Surrogate-model predictions

formula; symmetry; case; functional; result
hexagonal lanthanum oxide; P-3m1, #164; defect pair of niobium at the lanthanum position and sulfur at the oxygen position; surrogate HSE06; association energy (neutral defects, positive = bound) 0.9 eV
4H-silicon carbide; -; defect pair of an interstitial copper atom and an interstitial fluorine atom; surrogate HSE06; association energy (Fermi energy at the conduction band edge, positive = bound) 0.01 eV